Machine-learning estimates for known or invented materials.

Na8Sc5O10 (Cm) by ML-r2SCAN -> mean phonon frequency 294 cm-1